These calculated values have been blurred a little, so none is exact

Compound	Space group	Case	Functional	Remark	Result
fluorite-type CoSi2	-	F_i	approximate r2SCAN	The final single points moved r2SCAN's barrier by -0.30 eV, so it depends on the k-points, or on which electronic state a run finds	migration barrier (in all three dimensions) 1.75 eV
CaF2	Fm-3m	vacancy-mediated Ni diffusion, fluorite-type, on Ca's site, paired with a vacancy of Ca, charge -2, unpaired electrons: 2	approximate r2SCAN	-	long-range migration barrier (in all three dimensions) 1.79 eV
ZrO2	P21/c	interstitial Mn diffusion, monoclinic, charge +2, unpaired electrons: 3	approximate HSE06	If the spin changes on the way, to 5 unpaired electrons, the barrier in r2SCAN could be as low as 2.84 eV; If the spin changes on the way, to 5 unpaired electrons, the barrier in HSE06 could be as low as 2.46 eV	long-range migration barrier (along [1 0 1]) 3.33 eV
zircon, ZrSiO4	-	S_O with a neighbouring V_O with charge 0	approximate r2SCAN	At the highest saddle the closed shell isn't the lowest electronic state	migration energy (in all three dimensions) 3.51 eV
Sc2O3	-	interstitial Hf atom with charge +2, bixbyite, unpaired electrons: 2	approximate r2SCAN	-	migration enthalpy (in all three dimensions) 2.37 eV
3C-SiC	-	Sn_Si + V_Si complex in charge state +1, unpaired electrons: 1	approximate r2SCAN	-	migration energy (in all three dimensions) 7.39 eV
rutile GeO2	-	+2 state of Pd_i	approximate r2SCAN	-	energy barrier for diffusion (excluding formation) (along [0 0 1]) 1.57 eV
HfO2	P21/c	-1 state of Br interstitial, monoclinic	approximate r2SCAN	The r2SCAN search in 240 sites also met a path whose top is at only about 1.2 eV	migration enthalpy (within the (1 0 0) plane) 1.13 eV
Al2O3	-	N_O + V_O complex with charge -1, corundum	approximate HSE06	At the highest saddle the closed shell isn't the lowest electronic state	activation energy for migration (in all three dimensions) 5.33 eV
Y2O3	-	substitutional Al on the Y sublattice diffusing with a Y vacancy with charge -3, bixbyite	approximate r2SCAN	-	migration barrier (in all three dimensions) 1.89 eV
CdTe	F-43m	interstitial Al atoms in charge state +1, zinc-blende	approximate r2SCAN	-	rate-limiting migration barrier (in all three dimensions) 0.74 eV
BN	F-43m	interstitial C atoms with charge 0, zinc-blende	approximate r2SCAN	-	long-range migration barrier (in all three dimensions) 1.52 eV